Estimates from a network trained on simulations for possibly hypothetical materials:

ML-HSE06 with spin–orbit coupling run on Si0.15625Ge0.84375/Al0.625Ga0.375Sb on GaAs(001) (remark: this method failed a lab check) finished: conduction band offset ΔEc (positive if lower in the first layer) = -0.08 eV
ML-HSE06 with spin–orbit coupling run on Al0.375Ga0.625As/GaAs0.125P0.875 on In0.375Al0.625As(001) (remark: this method failed a lab check) finished: conduction band offset ΔEc (positive if lower in the first layer) = -0.20 eV
ML-HSE06 with spin–orbit coupling run on interface of In₀.₆₂₅Al₀.₀₆₂₅Ga₀.₃₁₂₅P with In₀.₀₆₂₅Al₀.₇₅Ga₀.₁₈₇₅As on a (001) In₀.₁₈₇₅Ga₀.₈₁₂₅As substrate (remark: this method failed a lab check) finished: conduction band offset ΔEc (positive if lower in the first layer) = 0.23 eV
ML-HSE06 with spin–orbit coupling run on In0.4375Al0.5625As0.25P0.75/GaAs0.125P0.875 on In0.25Al0.75As(001) (remark: this method failed a lab check) finished: conduction band offset ΔEc (positive if lower in the first layer) = -0.21 eV
ML-HSE06 with spin–orbit coupling run on interface of Si₀.₅₆₂₅Ge₀.₄₃₇₅ with Si₀.₁₅₆₂₅Ge₀.₈₄₃₇₅ on a (001) Si₀.₃₇₅Ge₀.₆₂₅ substrate (remark: this method failed a lab check) finished: conduction band offset ΔEc (positive if lower in the first layer) = 0.33 eV
ML-HSE06 with spin–orbit coupling run on interface of In₀.₆₈₇₅Al₀.₃₁₂₅As₀.₇₅Sb₀.₂₅ with Hg₀.₄₃₇₅Mg₀.₅₆₂₅Se on a (001) InAs substrate (remark: this method failed a lab check) finished: conduction band offset ΔEc (positive if lower in the first layer) = -0.14 eV
ML-HSE06 with spin–orbit coupling run on Al0.625Ga0.375As0.0625Sb0.9375/In0.75Al0.25As0.0625P0.9375 on InP(001) (remark: this method failed a lab check) finished: conduction band offset ΔEc (positive if lower in the first layer) = -0.33 eV
ML-HSE06 with spin–orbit coupling run on interface of In₀.₈₇₅Al₀.₁₂₅As₀.₆₂₅P₀.₃₇₅ with Al₀.₉₃₇₅Ga₀.₀₆₂₅As₀.₁₈₇₅Sb₀.₈₁₂₅ on a (110) InP substrate (remark: this method failed a lab check) finished: conduction band offset ΔEc (positive if lower in the first layer) = 0.56 eV
ML-HSE06 with spin–orbit coupling run on interface of In₀.₂₅Ga₀.₇₅Sb with InP on a (001) InAs substrate (remark: this method failed a lab check) finished: conduction band offset ΔEc (positive if lower in the first layer) = -0.35 eV
ML-HSE06 with spin–orbit coupling run on interface of In₀.₄₃₇₅Ga₀.₅₆₂₅As₀.₇₅P₀.₂₅ with In₀.₃₇₅Ga₀.₆₂₅As on a (001) In₀.₂₃₂Ga₀.₇₆₈As substrate (remark: this method failed a lab check) finished: conduction band offset ΔEc (positive if lower in the first layer) = -0.14 eV
ML-HSE06 with spin–orbit coupling run on interface of In₀.₃₇₅Al₀.₆₂₅As₀.₃₁₂₅Sb₀.₆₈₇₅ with In₀.₃₇₅Al₀.₆₂₅As₀.₈₇₅Sb₀.₁₂₅ on a (001) GaSb substrate (remark: this method failed a lab check) finished: conduction band offset ΔEc (positive if lower in the first layer) = -0.43 eV
ML-HSE06 with spin–orbit coupling run on interface of MgSe₀.₂₅Te₀.₇₅ with CdSe on a (001) GaAs substrate (remark: this method failed a lab check) finished: conduction band offset ΔEc (positive if lower in the first layer) = -1.06 eV
ML-HSE06 with spin–orbit coupling run on interface of AlP with InP₀.₈₁₂₅Sb₀.₁₈₇₅ on a (001) GaAs substrate (remark: this method failed a lab check) finished: conduction band offset ΔEc (positive if lower in the first layer) = 0.05 eV
ML-HSE06 with spin–orbit coupling run on interface of AlSb with InP₀.₄₃₇₅Sb₀.₅₆₂₅ on a (001) InP substrate (remark: this method failed a lab check) finished: conduction band offset ΔEc (positive if lower in the first layer) = -0.51 eV
ML-HSE06 with spin–orbit coupling run on interface of In₀.₃₁₂₅Al₀.₆₈₇₅As with In₀.₁₈₇₅Ga₀.₈₁₂₅As₀.₈₁₂₅P₀.₁₈₇₅ on a (001) InP substrate (remark: this method failed a lab check) finished: conduction band offset ΔEc (positive if lower in the first layer) = -0.59 eV
ML-HSE06 with spin–orbit coupling run on interface of In₀.₈₁₂₅Al₀.₁₈₇₅As₀.₅P₀.₅ with Zn₀.₇₅Cd₀.₂₅Se on a (110) In₀.₅₆₂₅Al₀.₄₃₇₅As substrate (remark: this method failed a lab check) finished: conduction band offset ΔEc (positive if lower in the first layer) = -0.05 eV
ML-HSE06 with spin–orbit coupling run on interface of In₀.₁₈₇₅Al₀.₈₁₂₅Sb with In₀.₂₅Al₀.₇₅As on a (001) In₀.₃₇₅Al₀.₆₂₅As substrate (remark: this method failed a lab check) finished: conduction band offset ΔEc (positive if lower in the first layer) = 0.06 eV
ML-HSE06 with spin–orbit coupling run on interface of In₀.₃₇₅Ga₀.₆₂₅As with Al₀.₇₅Ga₀.₂₅P on a (001) GaAs substrate (remark: this method failed a lab check) finished: conduction band offset ΔEc (positive if lower in the first layer) = 0.14 eV
ML-HSE06 with spin–orbit coupling run on interface of In₀.₃₇₅Al₀.₂₅Ga₀.₃₇₅N with GaN on a (101̄0) GaN substrate (remark: this method failed a lab check) finished: conduction band offset ΔEc (positive if lower in the first layer) = 0.60 eV
ML-HSE06 with spin–orbit coupling run on interface of Hg₀.₁₂₅Zn₀.₆₈₇₅Cd₀.₁₈₇₅S₀.₃₁₂₅Se₀.₆₈₇₅ with Si₀.₉₆₈₇₅Ge₀.₀₃₁₂₅ on a (001) Si₀.₂₅Ge₀.₇₅ substrate (remark: this method failed a lab check) finished: conduction band offset ΔEc (positive if lower in the first layer) = -0.24 eV
ML-HSE06 with spin–orbit coupling run on InP/Zn0.125Mg0.875S0.3125Se0.6875 on Ge(110) (remark: this method failed a lab check) finished: conduction band offset ΔEc (positive if lower in the first layer) = 0.55 eV
ML-HSE06 with spin–orbit coupling run on In0.6875Al0.0625Ga0.25As/Al0.6875Ga0.3125As0.3125Sb0.6875 on GaP0.125Sb0.875(001) (remark: this method failed a lab check) finished: conduction band offset ΔEc (positive if lower in the first layer) = 1.16 eV
ML-HSE06 with spin–orbit coupling run on interface of In₀.₅₆₂₅Al₀.₄₃₇₅P with Si₀.₇₅Ge₀.₂₅ on a (110) Si substrate (remark: this method failed a lab check) finished: conduction band offset ΔEc (positive if lower in the first layer) = 0.07 eV
ML-HSE06 with spin–orbit coupling run on interface of GaAs₀.₂₅Sb₀.₇₅ with In₀.₅Al₀.₅As₀.₄₃₇₅Sb₀.₅₆₂₅ on a (001) InP substrate (remark: this method failed a lab check) finished: conduction band offset ΔEc (positive if lower in the first layer) = 0.15 eV
ML-HSE06 with spin–orbit coupling run on interface of Al₀.₉₃₇₅Ga₀.₀₆₂₅As₀.₃₁₂₅Sb₀.₆₈₇₅ with AlAs₀.₁₈₇₅Sb₀.₈₁₂₅ on a (001) GaAs substrate (remark: this method failed a lab check) finished: conduction band offset ΔEc (positive if lower in the first layer) = -0.05 eV
ML-HSE06 with spin–orbit coupling run on interface of In₀.₃₁₂₅Al₀.₂₅Ga₀.₄₃₇₅As with AlSb on a (110) InP substrate (remark: this method failed a lab check) finished: conduction band offset ΔEc (positive if lower in the first layer) = 0.50 eV
ML-HSE06 with spin–orbit coupling run on interface of AlAs₀.₅₆₂₅Sb₀.₄₃₇₅ with In₀.₄₃₇₅Al₀.₅₆₂₅As₀.₇₅Sb₀.₂₅ on a (001) In₀.₃₇₅Ga₀.₆₂₅As substrate (remark: this method failed a lab check) finished: conduction band offset ΔEc (positive if lower in the first layer) = -0.12 eV
ML-HSE06 with spin–orbit coupling run on interface of Al₀.₈₇₅Ga₀.₁₂₅As with GaAs₀.₈₁₂₅P₀.₁₈₇₅ on a (001) AlAs substrate (remark: this method failed a lab check) finished: conduction band offset ΔEc (positive if lower in the first layer) = -0.09 eV
ML-HSE06 with spin–orbit coupling run on interface of In₀.₉₃₇₅Al₀.₀₆₂₅As₀.₇₅Sb₀.₂₅ with In₀.₆₂₅Al₀.₁₂₅Ga₀.₂₅As on a (001) GaSb substrate (remark: this method failed a lab check) finished: conduction band offset ΔEc (positive if lower in the first layer) = 0.03 eV
ML-HSE06 with spin–orbit coupling run on interface of Si₀.₅Ge₀.₅ with GaAs₀.₈₁₂₅Sb₀.₁₈₇₅ on a (001) Zn₀.₃₁₂₅Mg₀.₆₈₇₅S substrate (remark: this method failed a lab check) finished: conduction band offset ΔEc (positive if lower in the first layer) = 0.14 eV
ML-HSE06 with spin–orbit coupling run on In0.75Al0.25P/In0.4375Al0.125Ga0.4375As on GaAs(001) (remark: this method failed a lab check) finished: conduction band offset ΔEc (positive if lower in the first layer) = -0.41 eV
ML-HSE06 with spin–orbit coupling run on interface of GaAs₀.₅₆₂₅Sb₀.₄₃₇₅ with ZnS on a (001) AlAs substrate (remark: this method failed a lab check) finished: conduction band offset ΔEc (positive if lower in the first layer) = 0.02 eV